Approximate values from a learned model for possibly hypothetical materials (not simulated directly):

## amorphous NbSiOx (Nb:Si = 65:35)
ML-r2SCAN with HSE06's shift results
remark: a learned potential made the glass; this method failed a lab check
refractive index at a wavelength of 633 nm: 1.892

## amorphous WAlZrOx (W:Al:Zr = 63:25:12)
ML-r2SCAN with HSE06's shift results
remark: a learned potential made the glass; this method failed a lab check
refractive index at a wavelength of 633 nm: 1.836

## amorphous Al51Hf49 oxynitride with 30% N
ML-r2SCAN with HSE06's shift results
remark: a learned potential made the glass; this method failed a lab check
refractive index at a wavelength of 633 nm: 2.094

## amorphous hafnium titanium oxide (Ti/(Hf+Ti) = 0.31)
ML-r2SCAN with HSE06's shift results
remark: a learned potential made the glass; this method failed a lab check
refractive index at a wavelength of 633 nm: 2.188

## amorphous NbYBOx (Nb:Y:B = 75:16:9)
ML-r2SCAN with HSE06's shift results
remark: a learned potential made the glass; this method failed a lab check
refractive index at a wavelength of 633 nm: 2.087

## amorphous HfSrBOx (Hf:Sr:B = 56:34:10)
ML-r2SCAN with HSE06's shift results
remark: a learned potential made the glass; this method failed a lab check
refractive index at a wavelength of 633 nm: 1.905

## amorphous HfSiPbOx (Hf:Si:Pb = 66:18:16)
ML-r2SCAN with HSE06's shift results
remark: a learned potential made the glass; this method failed a lab check
refractive index at a wavelength of 633 nm: 2.026

## amorphous GaBaGeZnOx (Ga:Ba:Ge:Zn = 81:11:6:2)
ML-r2SCAN with HSE06's shift results
remark: a learned potential made the glass; this method failed a lab check
refractive index at a wavelength of 633 nm: 1.854

## amorphous SnInHfBiOx (Sn:In:Hf:Bi = 68:15:13:4)
ML-r2SCAN with HSE06's shift results
remark: a learned potential made the glass; this method failed a lab check
refractive index at a wavelength of 633 nm: 2.086

## amorphous HfTiAlOx (Hf:Ti:Al = 50:32:18)
ML-r2SCAN with HSE06's shift results
remark: a learned potential made the glass; this method failed a lab check
refractive index at a wavelength of 633 nm: 2.130

## amorphous InMgSnWOx (In:Mg:Sn:W = 79:12:7:2)
ML-r2SCAN with HSE06's shift results
remark: a learned potential made the glass; this method failed a lab check
refractive index at a wavelength of 633 nm: 2.102

## amorphous Si82La15Zr3 oxynitride with 35% N
ML-r2SCAN with HSE06's shift results
remark: a learned potential made the glass; this method failed a lab check
refractive index at a wavelength of 633 nm: 1.799

## amorphous TiSrHfOx (Ti:Sr:Hf = 65:20:15)
ML-r2SCAN with HSE06's shift results
remark: a learned potential made the glass; this method failed a lab check
refractive index at a wavelength of 633 nm: 2.183

## amorphous Nb42Mg38K15Sr5 oxide
ML-r2SCAN with HSE06's shift results
remark: a learned potential made the glass; this method failed a lab check
refractive index at a wavelength of 633 nm: 1.907

## amorphous La82Hf18 oxynitride with 66% N
ML-r2SCAN with HSE06's shift results
remark: a learned potential made the glass; this method failed a lab check
refractive index at a wavelength of 633 nm: 2.518

## amorphous TeBaOx (Te:Ba = 80:20)
ML-r2SCAN with HSE06's shift results
remark: a learned potential made the glass; this method failed a lab check
refractive index at a wavelength of 633 nm: 2.061

## amorphous TaYZrOx (Ta:Y:Zr = 66:30:4)
ML-r2SCAN with HSE06's shift results
remark: a learned potential made the glass; this method failed a lab check
refractive index at a wavelength of 633 nm: 2.078

## amorphous La37Al32Sr31 oxide
ML-r2SCAN with HSE06's shift results
remark: a learned potential made the glass; this method failed a lab check
refractive index at a wavelength of 633 nm: 1.870

## amorphous SiYBOx (Si:Y:B = 58:27:15)
ML-r2SCAN with HSE06's shift results
remark: a learned potential made the glass; this method failed a lab check
refractive index at a wavelength of 633 nm: 1.630

## amorphous Mo77Ba23 oxynitride with 50% N
ML-r2SCAN with HSE06's shift results
remark: a learned potential made the glass; this method failed a lab check
refractive index at a wavelength of 633 nm: 2.229

## amorphous Si69Y26Al5 oxynitride with 46% N
ML-r2SCAN with HSE06's shift results
remark: a learned potential made the glass; this method failed a lab check
refractive index at a wavelength of 633 nm: 1.894

## amorphous AlZrTaOx (Al:Zr:Ta = 71:22:7)
ML-r2SCAN with HSE06's shift results
remark: a learned potential made the glass; this method failed a lab check
refractive index at a wavelength of 633 nm: 1.854

## amorphous Co63H37 at 2.050 g/cm³
ML-r2SCAN with HSE06's shift results
remark: a learned potential made the glass; this method failed a lab check
refractive index at a wavelength of 633 nm: 2.318

## amorphous Zn-Ta-O-N (cation ratio Zn:Ta = 82:18, N/(N+O) = 0.53)
ML-r2SCAN with HSE06's shift results
remark: a learned potential made the glass; this method failed a lab check
refractive index at a wavelength of 633 nm: 2.359

## amorphous Zn80W12Si8 oxide
ML-r2SCAN with HSE06's shift results
remark: a learned potential made the glass; this method failed a lab check
refractive index at a wavelength of 633 nm: 1.967

## amorphous Si-B-Al-O-N (cation ratio Si:B:Al = 75:18:7, N/(N+O) = 0.33)
ML-r2SCAN with HSE06's shift results
remark: a learned potential made the glass; this method failed a lab check
refractive index at a wavelength of 633 nm: 1.646

## amorphous SnGaWOx (Sn:Ga:W = 68:19:13)
ML-r2SCAN with HSE06's shift results
remark: a learned potential made the glass; this method failed a lab check
refractive index at a wavelength of 633 nm: 2.038

## amorphous GaKLaOx (Ga:K:La = 77:12:11)
ML-r2SCAN with HSE06's shift results
remark: a learned potential made the glass; this method failed a lab check
refractive index at a wavelength of 633 nm: 1.843

## amorphous Ta-Lu-O-N (cation ratio Ta:Lu = 90:10, N/(N+O) = 0.2)
ML-r2SCAN with HSE06's shift results
remark: a learned potential made the glass; this method failed a lab check
refractive index at a wavelength of 633 nm: 2.275

## amorphous Hf-Al-O-N (cation ratio Hf:Al = 64:36, N/(N+O) = 0.51)
ML-r2SCAN with HSE06's shift results
remark: a learned potential made the glass; this method failed a lab check
refractive index at a wavelength of 633 nm: 2.316

## amorphous hafnium silicon oxide (Si/(Hf+Si) = 0.46)
ML-r2SCAN with HSE06's shift results
remark: a learned potential made the glass; this method failed a lab check
refractive index at a wavelength of 633 nm: 1.797

## amorphous HfNbAlZrOx (Hf:Nb:Al:Zr = 78:9:7:6)
ML-r2SCAN with HSE06's shift results
remark: a learned potential made the glass; this method failed a lab check
refractive index at a wavelength of 633 nm: 2.103